Estimates, from a fitted model

For cadmium tin nitride, the room-temperature ML-estimated shear modulus is 61 gigapascals.
Product: Al1 C2 Nb3
ML-estimated polycrystalline shear modulus: 160 GPa